Values estimated by a neural network for real and hypothetical materials (not calculations):

Hf3Ni4Sb4 (I-42m)
functional: ML-DFT (r2SCAN)
shear sound velocity: 2.74 km s⁻¹

VRh₅Au₂ (P4mm)
functional: ML-DFT (r2SCAN)
shear sound velocity: 2.56 km s⁻¹